1. Ir₃O in P2₁/m, #11: ML-DFT-r2SCAN resistivity–mean free path product along the best axis 6.69 ×10⁻¹⁶ Ω m²
2. Y3Mn6Al9Co2B8N12 in P2/m: ML-DFT-r2SCAN resistivity–mean free path product along the best axis 38.5 ×10⁻¹⁶ Ω m²
3. SrVCoP2 in I-4m2: ML-DFT-r2SCAN resistivity–mean free path product along the best axis 28.4 ×10⁻¹⁶ Ω m²
4. GeRh₂Sn in P2₁/c, #14: ML-DFT-r2SCAN resistivity–mean free path product along the best axis 10.8 ×10⁻¹⁶ Ω m²
5. CaNi₄Ti₈ in I4/mmm, #139: ML-DFT-r2SCAN resistivity–mean free path product along the best axis 16.7 ×10⁻¹⁶ Ω m²
6. As₃RhSm in P2₁/m, #11: ML-DFT-r2SCAN resistivity–mean free path product along the best axis 16.1 ×10⁻¹⁶ Ω m²
7. Al₂GaNi₆ in P-3m1, #164: ML-DFT-r2SCAN resistivity–mean free path product along the best axis 8.8 ×10⁻¹⁶ Ω m²
8. Al₄Ga₄TiY in P4/mbm, #127: ML-DFT-r2SCAN resistivity–mean free path product along the best axis 17.2 ×10⁻¹⁶ Ω m²
9. Co₃FePt₃Si in P-6m2, #187: ML-DFT-r2SCAN resistivity–mean free path product along the best axis 10.5 ×10⁻¹⁶ Ω m²
10. In₆KPt in P4/mmm, #123: ML-DFT-r2SCAN resistivity–mean free path product along the best axis 15.8 ×10⁻¹⁶ Ω m²
11. Y2HfZnPd2Pt9 in P-4m2: ML-DFT-r2SCAN resistivity–mean free path product along the best axis 14.3 ×10⁻¹⁶ Ω m²
12. Bi₂Sb₂ScSr₄ in C2/m, #12: ML-r²SCAN+rVV10 resistivity–mean free path product along the best axis 35.4 ×10⁻¹⁶ Ω m²
13. Sr2ZnAl6 in C2/m: ML-DFT-r2SCAN resistivity–mean free path product along the best axis 14.7 ×10⁻¹⁶ Ω m²
14. Al₄BFe₄Ir₆ in P6mm, #183: ML-DFT-r2SCAN resistivity–mean free path product along the best axis 22.1 ×10⁻¹⁶ Ω m²
15. Si₂SrV₂ in P4/mbm, #127: ML-DFT-r2SCAN resistivity–mean free path product along the best axis 31.8 ×10⁻¹⁶ Ω m²
16. HfScSbC in Ibam: ML-DFT-r2SCAN resistivity–mean free path product along the best axis 26.5 ×10⁻¹⁶ Ω m²